Estimated by a model fitted to DFT

## monoclinic HfO2 (space group P21/c), Li on Hf's site next to Mg on Hf's site
estimated HSE06 results
remark: shallow levels aren't counted
-1/-3 transition level relative to the CBM (downward): 3.97 eV